According to ML-PBEsol, Sc15TiIn3Ga12Pd in P4/mmm has an intrinsic resistivity at 300 K of 51 uOhm cm.
At the ML-r2SCAN+rVV10 level, the (001) face of CaH2O4Sn2 in P21/m shows an ionization potential of 5.2 eV.
According to ML-r2SCAN+rVV10, Ag39Ge34Te17Se10 glass (remark: a learned potential made the glass) has a ΔE_form of 0.1 eV atom⁻¹.
According to ML-r2SCAN, a neutral vacant Te site in Li2SnTe4Zn in Pc (Te-rich) has an E_form of 1.6 eV.